According to ML-r²SCAN, La2LiAsS5 (No. 62) (remark: without LO-TO splitting) has a highest phonon wavenumber at q = 0 (without LO–TO splitting) of 410 cm-1.
At the ML-HSE06 level, GeAsPO5 (No. 60) (remark: without LO-TO splitting) shows a highest phonon wavenumber at q = 0 (without LO–TO splitting) of 1199 cm-1.
At the ML-r²SCAN level, MgSr2CuSi2O8 (No. 164) (remark: without LO-TO splitting) shows a highest phonon wavenumber at q = 0 (without LO–TO splitting) of 1043 cm-1.
According to ML-r²SCAN, bismuth sulfate (No. 148) (remark: without LO-TO splitting) has a highest phonon wavenumber at q = 0 (without LO–TO splitting) of 1248 cm-1.
At the ML-r²SCAN level, RhRu5Hf6 (No. 65) (remark: without LO-TO splitting) shows a highest phonon wavenumber at q = 0 (without LO–TO splitting) of 233 cm-1.
At the ML-HSE06 level, CaCrP2O7 (C2) (remark: without LO-TO splitting) shows a highest phonon wavenumber at q = 0 (without LO–TO splitting) of 1169 cm-1.
According to ML-r2SCAN+rVV10, Zn5Mg9Li2Cs2Te16 (No. 115) (remark: without LO-TO splitting) has a highest phonon wavenumber at q = 0 (without LO–TO splitting) of 347 cm-1.
At the ML-r²SCAN level, SnLiTe2 (No. 166) (remark: without LO-TO splitting) shows a highest phonon wavenumber at q = 0 (without LO–TO splitting) of 201 cm-1.